Learned estimates of DFT results (not first-principles results).

With ML-r²SCAN, we obtain for a solid solution of oxygen in copper at a temperature of 600 K a free energy of segregation to grain boundaries of -0.84 eV.
With ML-r²SCAN+rVV10 with HSE06 band edges, we obtain for a NbRu (101) (P4/mmm)/CuBS<sub>2</sub> (101) (I-42d) stack (remark: this method failed a lab check) an electron barrier of 1.45 eV.
With ML-r²SCAN, we obtain for Ti<sub>2</sub>Rh<sub>2</sub>SbCu in Pm a predicted band gap of 0.48 eV.
Calculations on a-HfO<sub>2</sub>-Al<sub>2</sub>O<sub>3</sub>-WO<sub>3</sub>-ZrO<sub>2</sub> (10.7 mol% WO<sub>3</sub>, 7.5 mol% ZrO<sub>2</sub> and 7 mol% Al<sub>2</sub>O<sub>3</sub>, balance HfO<sub>2</sub>) with ML-r²SCAN (remark: a learned potential made the glass) yield a static dielectric constant of 17.1.
With ML-r²SCAN with HSE06 band edges, we obtain for Li on Cd's site in Cd3ZnS4 in P-43m (remark: further charges may be stable) a transition level above valence band (0/-1) of 0.29 eV.
With ML-r²SCAN+rVV10, we obtain for a pair of Ti_Ag and Ag_Ti antisite defects in silver titanium sulfide Ag<sub>4</sub>TiS<sub>4</sub> in I-42m (charge: 0) an energy to exchange two nearby atoms of 2.40 eV.
With ML-r²SCAN with HSE06 band edges, we obtain for a substitutional O impurity at the N site (O<sub>N</sub>) in tungsten dinitride in Cm (remark: further charges may be stable) a transition level above valence band (+1/0) of 1.48 eV.
With ML-r²SCAN, we obtain for LiCaGeSi<sub>2</sub>N<sub>5</sub> in P2<sub>1</sub> a static permittivity of 11.6.
With ML-r²SCAN+rVV10 with HSE06 band edges, we obtain for Ag vacancy in AgZnInTe3 in Pmmm (in the growth that favours it most) (remark: further charges may be stable) a formation energy with Fermi level in mid gap of 0.05 eV.
With ML-r²SCAN, we obtain for the calcium platinum phosphide Ca<sub>2</sub>PtP<sub>2</sub> in C2/m an energy of formation of -1.21 eV/atom.
With ML-r²SCAN with HSE06 band edges, we obtain for a substitutional S impurity at the O site (S<sub>O</sub>) in monoclinic dibarium titanate (remark: further charges may be stable) a transition level above valence band (+1/0) of 1.41 eV.
Calculations on a neutral S vacancy in PbS in Fm-3m (S-rich) with ML-r²SCAN+rVV10 yield a defect formation energy of 2.45 eV.